Q: What does ML-r2SCAN+rVV10 give for amorphous titanium-nitrogen (96 at.% Ti and 4 at.% N, ρ = 2.368 g/cm³) (remark: a learned potential made the glass)?
A: The elastic modulus is 105 GPa.

Task: estimate the ML-r2SCAN+U result for V$_7$RuO$_{12}$ (space group No. 1).
Answer: effective mass of electrons 7.2 mₑ

Q: What does ML-r²SCAN give for a neutral scandium vacancy in ScNi$_6$Ge$_6$ (space group No. 191) (Sc-rich)?
A: The formation enthalpy is 1.94 eV.

Q: What does an ML model of a dielectric-dependent hybrid+SOC give for β-Al0.75Ga1.25O3/β-Al0.75In0.25GaO3 on β-Al1.25Ga0.75O3(010) (remark: this method failed a lab check)?
A: The CBO (second layer relative to the first layer) is -0.35 eV.

Task: estimate the ML-r2SCAN+U result for CrSbO$_2$F$_6$ (space group No. 2) (for T = 300 K).
Answer: isotopically pure lattice thermal conductivity 1.68 W/(m K)

Q: What does ML-r2SCAN+rVV10 give for the As (0001)–ML MoSi$_2$N$_4$ interface?
A: The rigid work of separation is 0.26 J/m2.

Q: What does ML-r²SCAN give for Sn$_3$Te$_4$ (space group No. 62)?
A: The modulus of elasticity in shear is 9.2 GPa.

Q: What does ML-r2SCAN+rVV10 with HSE06 band edges give for sulfur on the tin site in SnSiS$_3$ (space group No. 14) (remark: further charges may be stable)?
A: The (0/+) CTL above the VBM is 0.27 eV.

Q: What does ML-r2SCAN+U+rVV10 give for NiRhCl$_5$ (space group No. 15)?
A: The estimated energy gap is 1.47 eV.

Task: estimate the ML-r²SCAN result for the (100) surface of NaSrSb (space group No. 62).
Answer: DFT-r2SCAN adsorption energy of atomic hydrogen 0.51 eV

Q: What does ML-RPBE give for the (110) surface of Nb (space group Im-3m)?
A: The H adsorption energy (RPBE) is -0.77 eV.

Q: What does ML-r2SCAN+U give for AgFeF$_4$ (space group No. 14) (remark: without LO-TO splitting)?
A: The highest optical phonon frequency at Γ is 561 cm-1.

Task: estimate the ML-RPBE result for the (10-10) surface of ZnZr3N2 (space group P63/mmc).
Answer: H adsorption energy (RPBE) -0.82 eV

Task: estimate the ML-r²SCAN result for the (11-20) surface of K4Li3Tl2Ga3F18 (space group R-3m).
Answer: ionization potential 7.29 eV

Task: estimate the ML-r2SCANh result for AgNbO$_3$ (silver niobium oxide) (space group No. 167).
Answer: high-frequency relative permittivity 6.23

Q: What does ML-r²SCAN give for RuWO$_4$N (space group No. 9) (for T = 300 K)?
A: The isotopically pure lattice thermal conductivity is 12.7 W/(m K).

Q: What does ML-r²SCAN give for a dilute Cu solute in face-centered cubic palladium?
A: The solution enthalpy referenced to the pure solute element is -0.19 eV.

Q: What does ML-r²SCAN give for the (102) surface of PbCu$_2$S$_2$ (space group No. 62) (from the bulk band edges)?
A: The ionization potential is 4.39 eV.

Task: estimate the ML-r2SCANh result for GdLu$_7$O$_{12}$ (space group No. 24) (remark: without LO-TO splitting).
Answer: highest optical phonon frequency at Γ 613 cm-1

Task: estimate the ML-r²SCAN result for K2Ag2US4 (space group C2/m).
Answer: effective mass of electrons 7.4 mₑ

Q: What does ML-r2SCAN with hybrid band edges give for the interface between a-Sc$_{0.6}$Zr$_{0.4}$O$_{1.46}$N$_{0.16}$ and 4H-SiC (remark: a learned potential made the glass; this method failed a lab check)?
A: The conduction-band offset ΔE$_c$ (insulator relative to the semiconductor) is 0.25 eV.

Task: estimate the ML-r²SCAN result for Ba$_3$AlO$_5$ (space group No. 140).
Answer: formation energy per atom -2.86 eV/atom

Task: estimate the ML-r²SCAN result for a neutral sulfur vacancy in MgS$_2$ (space group No. 205) (S-rich).
Answer: formation enthalpy 1.29 eV

Q: What does ML-r²SCAN give for the (233) surface of LuVSiIrRu (space group No. 46)?
A: The WF is 4.02 eV.

Q: What does ML-r²SCAN give for Ni and Mg on each other's sites in MgNi$_5$As$_2$ (space group No. 11) (charge: 0)?
A: The E$_f$ (close antisite pair) is 1.47 eV.

Q: What does ML-r2SCAN+rVV10 with HSE06 band edges give for monolayer ZrS3 on Ag(110) (remark: this method failed a lab check)?
A: The Schottky barrier height for electrons is 0.05 eV.

Q: What does ML-r²SCAN give for Co$_3$Tm$_2$O$_5$Cl$_2$ (space group No. 139)?
A: The incompressibility is 91 GPa.

Task: estimate the ML-r2SCAN+rVV10 result for R-3m PdCoO2(0001) on Pnnm FeP2(010) (remark: this method failed a lab check).
Answer: W$_{sep}$ 4.05 J/m2

Task: estimate the ML-r²SCAN result for amorphous Hf70Mo20Al10 oxide (remark: a learned potential made the glass).
Answer: static dielectric constant 17.2

Task: estimate the ML-HSE06+SOC result for Ge/GaAs0.6875P0.3125 on GaAs(001) (remark: this method failed a lab check).
Answer: CBO (second layer relative to the first layer) 0.17 eV

Task: estimate the ML-r2SCAN with HSE06 band edges result for copper on the cadmium site in BaCd$_2$Cu$_4$SnS$_8$ (space group No. 8) (under the most favorable growth conditions for the defect) (remark: further charges may be stable).
Answer: E$_{form}$ (E$_F$ at midgap) 0.11 eV

Task: estimate the ML-r2SCAN+rVV10 result for C$_{16}$H$_6$Se$_{10}$V$_2$ (space group No. 98).
Answer: hole effective mass 2.86 mₑ